These calculated values have been blurred a little, so none is exact

compound; system; theory; binding energy (positive if they attract) (between neutral defects) [eV]
polar orthorhombic HfO2; La at a site normally held by Hf with substitutional La on the Hf site as its nearest neighbour; approximate HSE06; 0.5